crystal  symmetry  method  B0 [GPa]
YIn7GeRh2Au  P4/mmm  ML-r²SCAN  89
Zr3Mn12Bi9O4  C2/c  ML-r²SCAN  58